Rough figures, taken from calculations and perturbed at random

At the approximate HSE06 level, a defect pair of a fluorine interstitial defect and a substitutional chlorine impurity at the carbon site in 4H-SiC (P63mc, hexagonal) shows a transition level below conduction band (+1/0) of 0.6 eV.
At the approximate HSE06 level, Nb on Hf's site next to Sr on Hf's site in monoclinic HfO2 (P21/c) (remark: the host may rearrange around Sr_Hf(0)) shows a binding energy (positive if they attract) (between neutral defects) of 2.79 eV.
According to approximate HSE06, a defect pair of a substitutional sulfur impurity at the oxygen site and a substitutional germanium impurity at the silicon site in α-quartz SiO2 (P3221, trigonal) has a transition level above valence band (0/-1) of 6.59 eV.
At the approximate HSE06 level, a defect pair of a substitutional carbon impurity at the oxygen site and a substitutional aluminum impurity at the zirconium site in baddeleyite (ZrO2) (remark: the host may rearrange around Al_Zr–C_O(+5); Al_Zr–C_O(+5) may not be converged) shows a transition level above valence band (+5/+3) of 1.93 eV.